# Output of a DFT surrogate (not calculations)

Q: What does ML-r²SCAN+rVV10 give for a-Si–B–O–N (25.7 at.% Si, 10.5 at.% B, 56.7 at.% O and 7 at.% N) (remark: a learned potential made the glass)?
A: The Young's modulus is 63 GPa.

Q: What does ML-r²SCAN+rVV10 with HSE06 band edges give for P6/mmm LaZn5(10-10) on P63mc InN(0001)A (remark: this method failed a lab check)?
A: The electron barrier is -0.65 eV.